Surrogate-model predictions

ML-estimated r2SCAN+rVV10 predicts that fcc Ag(111)/CsCl-type LiTl(111) has a work of separation W_sep of 1.45 J/m2.
ML-estimated r2SCAN+rVV10 gives tetragonal Sn(100)/orthorhombic YCuS₂(100) (remark: this method failed a lab check: work of separation) a work of separation W_sep of 0.49 J/m2.